Ba2MgS3 [No. 62] | ML-r2SCAN+rVV10 | bulk modulus 46.8 GPa
HfTe2S [P21/m] | ML-r2SCAN+rVV10 | bulk modulus 33.7 GPa
Pb5BS4 [No. 47] | ML-r2SCAN | bulk modulus 45.3 GPa
Sc3Pd4In2 [No. 164] | ML-r2SCAN | bulk modulus 118 GPa
Fe6Co9O20 [P-1] | ML-r2SCAN+U | bulk modulus 196 GPa
Zn2Fe2Tc2O9 [No. 165] | ML-r2SCAN | bulk modulus 202 GPa
HfZr2Zn2 [No. 127] | ML-r2SCAN | bulk modulus 112 GPa
Li2Mn2GaTe5 [No. 4] | ML-r2SCAN | bulk modulus 27.4 GPa
FrRb2BaSb6 [No. 44] | ML-r2SCAN | bulk modulus 13.8 GPa
Y8GeSe4S3 [No. 166] | ML-r2SCAN+rVV10 | bulk modulus 86 GPa
CuInCrO4 [Imma] | ML-r2SCAN+U | bulk modulus 172 GPa
TaPt13Ag2Al4 [No. 83] | ML-r2SCAN | bulk modulus 223 GPa
ScBiMgSiO6 [No. 146] | ML-r2SCAN | bulk modulus 158 GPa
NiCu2Au5 [No. 55] | ML-r2SCAN | bulk modulus 162 GPa
KBC2O6 [C2] | ML-LDA | bulk modulus 36.0 GPa
Fe2In2Au5 [No. 2] | ML-r2SCAN | bulk modulus 113 GPa
Cu3MoS4 [No. 215] | ML-r2SCAN | bulk modulus 35.1 GPa
Na8Tl3AgO2 [No. 6] | ML-r2SCAN | bulk modulus 23.9 GPa
Ti5MoGa3 [No. 193] | ML-r2SCAN | bulk modulus 137 GPa
KHg2BSe4 [Pmn21] | ML-r2SCAN | bulk modulus 33.7 GPa
Zr6Mn3NiPd30 [No. 69] | ML-r2SCAN | bulk modulus 173 GPa
CaBaSi [Pnma] | ML-PBEsol | bulk modulus 32.5 GPa
Hf16SeN4O [No. 166] | ML-r2SCAN | bulk modulus 157 GPa
Y3Rh4Al [No. 225] | ML-r2SCAN | bulk modulus 131 GPa